Estimates, from a fitted model

Each compound, then its ML-estimated energy gap [eV]
Li2Zn0.8Cd0.2SnS4 = 2.9
Tl3Er2(PS4)4 = 2.5
GaPSe4 = 2.4
Cs2AgBi0.53P0.47Br6 = 2.2
EuHgGeS4 = 2.3
Rb5SiInPd6S12 = 1.7
Li3BAs2 = 1.9
EuK3As2O8 = 3.1
KTe2Tm = 2.4
Mn2SnO3F2 (#157) = 3.5
ZnNaH3 = 4.5
Cs0.1K0.9B5.67 = 1.8
InLiSeS = 3.1
Ba2V2CdO8 = 3.3
Tl6K11Cl29 = 3.1
Cu2GdLaS2Se2 = 1.7
PbInSe3 = 1.1
ZnS0.95Se0.05 = 3.5
HgRb6Se4 = 2.1
FeTe0.96Se0.04 = 0.55
Si0.75Pb0.25O2 = 3.7
CeKGeS4 = 2.6
Mg0.45Zn0.55O (#225) = 4.9
Li0.5GePb1.75S2.8Se1.2 = 1.7
Ni0.2Cu0.8O = 1.5
Cr6Sn3SeO27 = 2.0
AlRbGe3Se8 = 2.3
BaBiTe2.8Se0.2 = 0.35
KGdTiS4 (P21) = 2.0
Zn3In2O6 = 2.9
Ca0.75Sr0.25MoO4 = 4.4
AlCaCs0.05F6Li0.95 = 12.3